Task: estimate the ML-r2SCAN result for Cu3GaFe8S16 [R3m].
Answer: vl 5.9 km/s